* Ta₃Mn₄Mo₃C₃ (space group Immm), (1 2 3) facet: ML-r²SCAN r²SCAN ΔE_ads(H) -0.99 eV